Estimates from a network trained on simulations for possibly hypothetical materials:

ML-HSE06+SOC run on In0.5625Al0.4375As0.6875P0.3125/AlP0.25Sb0.75 on InAs(110) (remark: this method failed a lab check) finished: conduction-band offset (AlP0.25Sb0.75 minus In0.5625Al0.4375As0.6875P0.3125) = 0.7 eV
ML-HSE06+SOC run on InP/Si1−xSnx (x = 0.09375) heterostructure, (001) orientation, at the in-plane lattice constant of Al0.9375Ga0.0625As (remark: this method failed a lab check) finished: conduction-band offset (Si0.90625Sn0.09375 minus InP) = -0.2 eV
ML-HSE06+SOC run on In0.6875Al0.25Ga0.0625P/Si1−xGex (x = 0.9375) heterostructure, (001) orientation, at the in-plane lattice constant of Sn (remark: this method failed a lab check) finished: conduction-band offset (Si0.0625Ge0.9375 minus In0.6875Al0.25Ga0.0625P) = -0.5 eV
ML-HSE06+SOC run on In0.875Ga0.125As0.125P0.875/In0.875Al0.125As0.6875P0.3125 heterostructure, (110) orientation, at the in-plane lattice constant of InP (remark: this method failed a lab check) finished: conduction-band offset (In0.875Al0.125As0.6875P0.3125 minus In0.875Ga0.125As0.125P0.875) = 0.0 eV
ML-HSE06+SOC run on AlAs0.375P0.625/In0.0625Al0.6875Ga0.25As on GaAs(110) (remark: this method failed a lab check) finished: conduction-band offset (In0.0625Al0.6875Ga0.25As minus AlAs0.375P0.625) = 0.3 eV
ML-HSE06+SOC run on HgxZn1−xSe (x = 0.375)/InP heterostructure, (001) orientation, at the in-plane lattice constant of In0.25Al0.75As (remark: this method failed a lab check) finished: conduction-band offset (InP minus Hg0.375Zn0.625Se) = 0.4 eV
ML-HSE06+SOC run on AlxGa1−xN (x = 0.9375)/Mg0.125Cd0.125Zn0.75O heterostructure, (10−10) orientation, at the in-plane lattice constant of GaN (remark: this method failed a lab check) finished: conduction-band offset (Mg0.125Cd0.125Zn0.75O minus Al0.9375Ga0.0625N) = -1.5 eV
ML-HSE06+SOC run on InxGa1−xAs (x = 0.375)/In0.75Ga0.25As0.75Sb0.25 heterostructure, (110) orientation, at the in-plane lattice constant of InSb (remark: this method failed a lab check) finished: conduction-band offset (In0.75Ga0.25As0.75Sb0.25 minus In0.375Ga0.625As) = 0.2 eV